Machine-learning estimates, not calculations

crystal; functional; remark; work of separation [J/m²]
monoclinic Y2MoO6 (100) covered by cubic Ba3SnO (100); ML-r2SCAN+rVV10; this method failed a lab check: work of separation; 1.8